Surrogate-model predictions for real and hypothetical materials

When molybdenum gallium boride (MoGa₂B₄) (Imm2) is calculated with ML-r2SCAN, the estimated band gap is 0.00 eV.
When the (111) intermetallic Hf₄FeAu surface (P4/mmm) is calculated with ML-RPBE, the adsorption energy of H by RPBE is -0.86 eV.
When intermetallic CaCdBi₂ (C2) is calculated with ML-r²SCAN, quasi-harmonic to first order, the mean linear thermal expansion at 300 K by r2SCAN is 19.6 10⁻⁶/K.
When amorphous Si70Ti19Sc11 oxide is calculated with ML-HSE06 (remark: a learned potential made the glass), the estimated gap with tail states is 4.76 eV.
We ran ML-PBEsol + SOC on InTeS (Cmcm) and found that its phonon-limited resistivity at 300 K is 44.2 μΩ cm.
When MgSiAs₂S₆ (C2) is calculated with ML-r2SCAN, the energy of formation is -0.60 eV/atom.
We ran ML-r2SCAN on CaIn2GeO6 (P1) and found that its mean electron mass is 0.30 m_e.
We ran ML-r2SCAN on the interchange of one Pt atom and one Ni atom in intermetallic Ni₅Pt₂Cu (I4/mmm) (charge: 0) and found that its energy to exchange two nearby atoms is 0.01 eV.